Estimated by a model fitted to DFT

Nb4N5 (100) deposited on TaAs (101)
functional: ML-predicted r²SCAN+rVV10
work of separation (WoS): 2.05 J m-2

P-6m2 NbN(10-10) on P-3m1 Ag2F(01-11)
functional: ML-predicted r²SCAN+rVV10
work of separation (WoS): 1.27 J m-2

Co2B (211) deposited on GaS (0001)
functional: ML-predicted r²SCAN+rVV10
remark: this method failed a lab check: work of separation
work of separation (WoS): 0.49 J m-2

ZrRh3 (100) deposited on Ti3InN (100)
functional: ML-predicted r²SCAN+rVV10
work of separation (WoS): 4.54 J m-2

LaPd3 (111) deposited on Li2S (111)
functional: ML-predicted r²SCAN+rVV10
remark: this method failed a lab check: work of separation
work of separation (WoS): 0.85 J m-2

AlB2-type YSi2 (10-11) deposited on ScGe (010)
functional: ML-predicted r²SCAN+rVV10
work of separation (WoS): 1.69 J m-2

VN (100) deposited on ZnIn2Se4 (100)
functional: ML-predicted r²SCAN+rVV10
remark: this method failed a lab check: work of separation
work of separation (WoS): 0.54 J m-2

R-3m PdCoO2(0001) on P-3m1 BaMg2Bi2(0001)
functional: ML-predicted r²SCAN+rVV10
remark: this method failed a lab check: work of separation
work of separation (WoS): 2.84 J m-2

YB6 (111) deposited on monoclinic MoO2 (100)
functional: ML-predicted r²SCAN+rVV10
work of separation (WoS): 2.19 J m-2

I4/mcm Ta2B(211) on I4/mmm Ba3In2O6(001)
functional: ML-predicted r²SCAN+rVV10
remark: this method failed a lab check: work of separation
work of separation (WoS): 2.04 J m-2

Co2MnAl (110) deposited on cubic PbTiO3 (100)
functional: ML-predicted r²SCAN+rVV10
remark: this method failed a lab check: work of separation
work of separation (WoS): 2.11 J m-2

Hf3Ge2 (110) deposited on HfSi (001)
functional: ML-predicted r²SCAN+rVV10
work of separation (WoS): 3.2 J m-2

Pm-3m TmMg(110) on Pbcn Rh2O3(100)
functional: ML-predicted r²SCAN+rVV10
remark: this method failed a lab check: work of separation
work of separation (WoS): 4.87 J m-2

PaAs (100) deposited on Y2C3 (110)
functional: ML-predicted r²SCAN+rVV10
work of separation (WoS): 1.77 J m-2

Nb3Au (110) deposited on MoC (10-10)
functional: ML-predicted r²SCAN+rVV10
work of separation (WoS): 5.74 J m-2

I4/mmm La2BiO2(101) on P-3m1 MgCl2(0001)
functional: ML-predicted r²SCAN+rVV10
remark: this method failed a lab check: work of separation
work of separation (WoS): 0.39 J m-2